## monoclinic OsSbSe (space group P21/c, #14), at 300 kelvin
ML-DFT-r2SCAN results
percentage contribution of four-phonon processes to the scattering of heat-carrying phonons: 2.44

## orthorhombic OsCrSr2O6 (space group Ibam, #72), at 300 kelvin
ML-DFT-r2SCAN results
percentage contribution of four-phonon processes to the scattering of heat-carrying phonons: 12.6

## rhombohedral CrSc3O6 (space group R-3, #148), at 300 kelvin
ML-r²SCAN+U results
percentage contribution of four-phonon processes to the scattering of heat-carrying phonons: 2.00

## monoclinic CoNa2S2 (space group P21/c, #14), at 300 kelvin
ML-r²SCAN+U results
percentage contribution of four-phonon processes to the scattering of heat-carrying phonons: 14.0

## monoclinic MnZnSi2O6 (space group P21/c, #14), at 300 kelvin
ML-DFT-r2SCAN results
percentage contribution of four-phonon processes to the scattering of heat-carrying phonons: 11.6

## tetragonal TaScNaKO5 (space group P4/nmm, #129), at 300 kelvin
ML-DFT-r2SCAN results
percentage contribution of four-phonon processes to the scattering of heat-carrying phonons: 14.7

## tetragonal Zn3MgSe4 (space group P-4m2, #115), at 300 kelvin
ML-r²SCAN+rVV10 results
percentage contribution of four-phonon processes to the scattering of heat-carrying phonons: 15.6

## triclinic Zn6AlSc2H3O12 (space group P1, #1), at 300 kelvin
ML-DFT-r2SCAN results
percentage contribution of four-phonon processes to the scattering of heat-carrying phonons: 10.5

## BaCaS2O8 (space group P-1), at 300 K
ML-DFT-r2SCAN results
percentage contribution of four-phonon processes to the scattering of heat-carrying phonons: 22.0

## double perovskite RuErSr2O6, at 300 kelvin
ML-DFT-r2SCAN results
percentage contribution of four-phonon processes to the scattering of heat-carrying phonons: 10.0

## triclinic Ag2Cs2GeSe4 (space group P-1, #2), at 300 kelvin
ML-DFT-r2SCAN results
percentage contribution of four-phonon processes to the scattering of heat-carrying phonons: 19.2

## monoclinic PaCo2Tl3O6 (space group C2/m, #12), at 300 kelvin
ML-r²SCAN+U results
percentage contribution of four-phonon processes to the scattering of heat-carrying phonons: 17.3

## orthorhombic AgGaAl2Se4S (space group Imm2, #44), at 300 kelvin
ML-DFT-r2SCAN results
percentage contribution of four-phonon processes to the scattering of heat-carrying phonons: 22.2

## monoclinic Tl2MgF8 (space group P21/c, #14), at 300 kelvin
ML-DFT-r2SCAN results
percentage contribution of four-phonon processes to the scattering of heat-carrying phonons: 11.8

## orthorhombic AuNaO2 (space group Cmcm, #63), at 300 kelvin
ML-DFT-r2SCAN results
percentage contribution of four-phonon processes to the scattering of heat-carrying phonons: 19.8

## Li2Ba3Cu2Sb2S10 (space group C2/m), at 300 K
ML-r²SCAN+rVV10 results
percentage contribution of four-phonon processes to the scattering of heat-carrying phonons: 17.9

## orthorhombic BeLi3BSi2O8 (space group P21212, #18), at 300 kelvin
ML-DFT-r2SCAN results
percentage contribution of four-phonon processes to the scattering of heat-carrying phonons: 4.33

## orthorhombic Na2SeO4 (space group Pbcn, #60), at 300 kelvin
ML-DFT-r2SCAN results
percentage contribution of four-phonon processes to the scattering of heat-carrying phonons: 25.7

## triclinic Hg3Tl2F8 (space group P-1, #2), at 300 kelvin
ML-r²SCAN+U results
percentage contribution of four-phonon processes to the scattering of heat-carrying phonons: 19.7

## NaSi2AgSe8Cl2 (space group Cc), at 300 K
ML-DFT-r2SCAN results
percentage contribution of four-phonon processes to the scattering of heat-carrying phonons: 21.2

## orthorhombic CuOHF (space group P212121, #19), at 300 kelvin
ML-DFT-r2SCAN results
percentage contribution of four-phonon processes to the scattering of heat-carrying phonons: 10.5

## monoclinic ScKSiS4 (space group P21, #4), at 300 kelvin
ML-DFT-r2SCAN results
percentage contribution of four-phonon processes to the scattering of heat-carrying phonons: 12.4

## Zn2GeO4 (space group Fddd), at 300 K
ML-DFT-r2SCAN results
percentage contribution of four-phonon processes to the scattering of heat-carrying phonons: 12.4

## tetragonal Bi2YbO4Cl (space group P4/mmm, #123), at 300 kelvin
ML-DFT-r2SCAN results
percentage contribution of four-phonon processes to the scattering of heat-carrying phonons: 10.1

## monoclinic BaFe3O13P3 (space group P21/m, #11), at 300 kelvin
ML-r²SCAN+U results
percentage contribution of four-phonon processes to the scattering of heat-carrying phonons: 14.0

## rhombohedral NiPbF6 (space group R-3, #148), at 300 kelvin
ML-DFT-r2SCAN results
percentage contribution of four-phonon processes to the scattering of heat-carrying phonons: 10.2

## orthorhombic HfYSbO6 (space group Pca21, #29), at 300 kelvin
ML-r²SCAN+U results
percentage contribution of four-phonon processes to the scattering of heat-carrying phonons: 3.91

## SrCdSbH (space group P63mc), at 300 K
ML-DFT-r2SCAN results
percentage contribution of four-phonon processes to the scattering of heat-carrying phonons: 11.6

## cubic NbAlLaKO6 (space group F-43m, #216), at 300 kelvin
ML-DFT-r2SCAN results
percentage contribution of four-phonon processes to the scattering of heat-carrying phonons: 9.1

## GdCoPO7 (space group P21/c), at 300 K
ML-r²SCAN+U results
percentage contribution of four-phonon processes to the scattering of heat-carrying phonons: 14.7

## orthorhombic SnMgAsN (space group I212121, #24), at 300 kelvin
ML-r²SCAN+rVV10 results
percentage contribution of four-phonon processes to the scattering of heat-carrying phonons: 5.8

## tetragonal Ga3CuO2Se2 (space group P-4m2, #115), at 300 kelvin
ML-DFT-r2SCAN results
percentage contribution of four-phonon processes to the scattering of heat-carrying phonons: 17.6